Estimates for ideal, clean interfaces

estimated r2SCAN+rVV10 predicts that HfS3(001) on an AlSb(110) substrate has a work of separation of 0.4 J/m². estimated r2SCAN+rVV10 gives Ti3AlC2(0001) on a VRh3(100) substrate a work of separation of 5.3 J/m². estimated r2SCAN+rVV10 predicts that a V(110) coating on C49-type TiSi2(010) (remark: this method has passed no lab check, and failed one on pairs that react) has a work of separation of 5 J/m². estimated r2SCAN+rVV10 gives Cu(111) on a Rb2Se3(110) substrate (remark: this method failed a lab check: work of separation) a work of separation of 1 J/m². estimated r2SCAN+rVV10 gives Pm-3m PdCu3(100) on C2/c Cu6Sn5(001) a work of separation of 2.7 J/m². estimated r2SCAN+rVV10 predicts that YSi(001) on a NbPd3(001) substrate has a work of separation of 3.2 J/m². estimated r2SCAN+rVV10 gives Co2FeAl(110) on a ZrNi3(10-10) substrate a work of separation of 4.2 J/m². estimated r2SCAN+rVV10 gives Hf2Ge(101) on a BaCu2S2(100) substrate (remark: this method failed a lab check: work of separation) a work of separation of 2.8 J/m². estimated r2SCAN+rVV10 gives rhombohedral Ga2O3(01-12) on a NaHF2(11-20) substrate a work of separation of 0.9 J/m². estimated r2SCAN+rVV10 predicts that CuRhO2(10-14) on a TiO2(110) [P42/mnm] substrate has a work of separation of 2.4 J/m². estimated r2SCAN+rVV10 predicts that Nb3Au(111) on a MgH2(100) substrate (remark: this method failed a lab check: work of separation) has a work of separation of 2.1 J/m². estimated r2SCAN+rVV10 predicts that NaHoS2(10-14) on a Cu2SiSe3(010) substrate has a work of separation of 0.7 J/m². estimated r2SCAN+rVV10 predicts that Pt(111) on a Rh2P(111) substrate has a work of separation of 3.2 J/m². estimated r2SCAN+rVV10 predicts that I4/mcm Ba3SiO5(001) on Fd-3m Lu2Ti2O7(100) has a work of separation of 1.4 J/m². estimated r2SCAN+rVV10 gives Cmcm ZrSi2(021) on Fm-3m Ac(110) a work of separation of 2.2 J/m². estimated r2SCAN+rVV10 gives Pnma Ru2Si(010) on Fm-3m Rb2S(110) (remark: this method failed a lab check: work of separation) a work of separation of 1.2 J/m². estimated r2SCAN+rVV10 gives R32 Ni3Se2(01-12) on P4/nmm BiOI(001) (remark: this method failed a lab check: work of separation) a work of separation of 0.2 J/m². estimated r2SCAN+rVV10 predicts that Ir3Ge7(100) on a V8N(100) substrate has a work of separation of 4 J/m². estimated r2SCAN+rVV10 gives Nb3Sn(100) on a HfTe5(010) substrate a work of separation of 1.8 J/m². estimated r2SCAN+rVV10 predicts that F-43m ScNiSb(110) on R-3m RbNdSe2(10-14) has a work of separation of 0.8 J/m². estimated r2SCAN+rVV10 predicts that Nb5Si3(101) on a TbMg(110) substrate has a work of separation of 2.5 J/m². estimated r2SCAN+rVV10 predicts that Ti(10-10) on a hexagonal BN(0001) substrate (remark: this method failed a lab check: work of separation) has a work of separation of 0.8 J/m². estimated r2SCAN+rVV10 gives Al(111) on RuO2(101) (rutile structure) (remark: this method has passed no lab check, and failed one on pairs that react) a work of separation of 3.8 J/m². estimated r2SCAN+rVV10 gives MoSi2(101) on a La2Hf2O7(110) substrate (remark: this method failed a lab check: work of separation) a work of separation of 1 J/m². estimated r2SCAN+rVV10 predicts that Cr3C(011) on a CaTiO3(100) substrate (remark: this method failed a lab check: work of separation) has a work of separation of 2.6 J/m². estimated r2SCAN+rVV10 gives R-3m RbErS2(0001) on P-3m1 MgBe2N2(0001) a work of separation of 0.2 J/m². estimated r2SCAN+rVV10 gives Bi(0001) on an InAs(111)A substrate (remark: this method failed a lab check: work of separation) a work of separation of 0.4 J/m². estimated r2SCAN+rVV10 gives Ac(111) on a NbRh3(100) substrate a work of separation of 3.6 J/m². estimated r2SCAN+rVV10 gives Co2MnGa(110) on a PtSn2(110) substrate a work of separation of 2.4 J/m². estimated r2SCAN+rVV10 predicts that ScRh3(111) on a Nb(111) substrate has a work of separation of 4.5 J/m². estimated r2SCAN+rVV10 predicts that Pd(100) on an In(101) substrate has a work of separation of 3.5 J/m². estimated r2SCAN+rVV10 gives Zr(10-11) on a PtSn(10-11) substrate a work of separation of 3.8 J/m².